Estimates for ideal, clean interfaces

ML-predicted r2SCAN+rVV10 run on cubic dititanium carbide (100)/hcp thallium (0001) junction finished: separation work = 1.59 J/m^2
ML-predicted r2SCAN+rVV10 run on Pnma Cr3C2(001) on Pm-3m TaIr3(100) finished: separation work = 6.21 J/m^2
ML-predicted r2SCAN+rVV10 run on hexagonal vanadium aluminum carbide (10-10)/FeB-type zirconium monogermanide (010) junction finished: separation work = 2.26 J/m^2
ML-predicted r2SCAN+rVV10 run on Cmcm ZrSi2(021) on Fm-3m La(100) finished: separation work = 2.77 J/m^2
ML-predicted r2SCAN+rVV10 run on orthorhombic K2PtS2 (011)/rhombohedral RbLuO2 (10-14) junction finished: separation work = 0.45 J/m^2
ML-predicted r2SCAN+rVV10 run on tetragonal tungsten disilicide (101)/C40 tantalum digermanide (10-11) junction finished: separation work = 2.72 J/m^2
ML-predicted r2SCAN+rVV10 run on L10 NbIr (110)/fcc silver (110) junction finished: separation work = 2.81 J/m^2
ML-predicted r2SCAN+rVV10 run on cubic FeNi3 (110)/rhombohedral zinc hexafluorostannate (01-12) junction (remark: this method failed a lab check: work of separation) finished: separation work = 0.84 J/m^2
ML-predicted r2SCAN+rVV10 run on orthorhombic bismuth metasilicate (110)/orthorhombic BaCu2Se2 (100) junction finished: separation work = 0.99 J/m^2
ML-predicted r2SCAN+rVV10 run on F-43m HfPdSn(110) on Pnma MoO3(100) finished: separation work = 2.01 J/m^2
ML-predicted r2SCAN+rVV10 run on hexagonal niobium disilicide (0001)/hexagonal ruthenium (0001) junction finished: separation work = 5.4 J/m^2
ML-predicted r2SCAN+rVV10 run on cubic BaMoO3 (110)/hexagonal zirconium (10-11) junction finished: separation work = 3.01 J/m^2
ML-predicted r2SCAN+rVV10 run on pyrite-type platinum diarsenide (110)/orthorhombic Sr3Sn2O7 (100) junction finished: separation work = 0.66 J/m^2
ML-predicted r2SCAN+rVV10 run on Pm-3m HoHg(110) on Pn-3m SiC2N4(110) (remark: this method failed a lab check: work of separation) finished: separation work = 1.42 J/m^2
ML-predicted r2SCAN+rVV10 run on cubic Cu3Au (110)/half-Heusler ZrCoBi (110) junction (remark: this method failed a lab check: work of separation) finished: separation work = 2.29 J/m^2
ML-predicted r2SCAN+rVV10 run on CsCl-type HoHg (100)/WC-type zirconium monotelluride (10-11) junction finished: separation work = 2.43 J/m^2
ML-predicted r2SCAN+rVV10 run on hexagonal dihafnium sulfide (0001)/trigonal SrZn2P2 (0001) junction (remark: this method failed a lab check: work of separation) finished: separation work = 2.59 J/m^2
ML-predicted r2SCAN+rVV10 run on F-43m ZnS(111)B on R-3 CrBr3(0001) finished: separation work = 0.36 J/m^2
ML-predicted r2SCAN+rVV10 run on tetragonal titanium diantimonide (110)/hexagonal vanadium diboride (10-11) junction finished: separation work = 2.14 J/m^2
ML-predicted r2SCAN+rVV10 run on P4/mmm CoPt(001) on Fm-3m Cs2PbCl6(100) (remark: this method failed a lab check: work of separation) finished: separation work = 0.56 J/m^2
ML-predicted r2SCAN+rVV10 run on Chevrel-phase Mo3Te4 (11-20)/hexagonal molybdenum diselenide (0001) junction (remark: this method failed a lab check: work of separation) finished: separation work = 0.22 J/m^2
ML-predicted r2SCAN+rVV10 run on orthorhombic yttrium monosilicide (010)/tetragonal titanium trialuminide (001) junction finished: separation work = 2.05 J/m^2
ML-predicted r2SCAN+rVV10 run on orthorhombic AuSn4 (010)/tetragonal tellurium dioxide (101) junction (remark: this method failed a lab check: work of separation) finished: separation work = 0.44 J/m^2
ML-predicted r2SCAN+rVV10 run on B2 VTc (111)/monoclinic lutetium niobate (010) junction (remark: this method failed a lab check: work of separation) finished: separation work = 1.56 J/m^2
ML-predicted r2SCAN+rVV10 run on tetragonal tantalum arsenide (103)/cubic rubidium oxide (111) junction (remark: this method failed a lab check: work of separation) finished: separation work = 0.52 J/m^2
ML-predicted r2SCAN+rVV10 run on cubic TmMg (110)/tetragonal tantalum phosphide (103) junction finished: separation work = 2.87 J/m^2
ML-predicted r2SCAN+rVV10 run on cubic lanthanum monotelluride (100)/trigonal tellurium (10-10) junction (remark: this method failed a lab check: work of separation) finished: separation work = 1.18 J/m^2
ML-predicted r2SCAN+rVV10 run on monoclinic Cu2SiSe3 (010)/cubic magnesium germanide (110) junction finished: separation work = 0.99 J/m^2
ML-predicted r2SCAN+rVV10 run on palladium (001)–vanadium pentoxide (001) interface (remark: this method failed a lab check: a work of adhesion's change between two substrates) finished: ideal work of separation (W_sep) = 0.98 J/m^2
ML-predicted r2SCAN+rVV10 run on Pm-3m PdCu3(110) on P42/nmc ZrO2(001) (remark: this method failed a lab check: work of separation) finished: separation work = 1.28 J/m^2
ML-predicted r2SCAN+rVV10 run on antifluorite dirhodium phosphide (111)/tetragonal Hf2Ge (112) junction finished: separation work = 3.87 J/m^2
ML-predicted r2SCAN+rVV10 run on orthorhombic silver sulfate (011)/cubic zinc selenide (110) junction finished: separation work = 0.95 J/m^2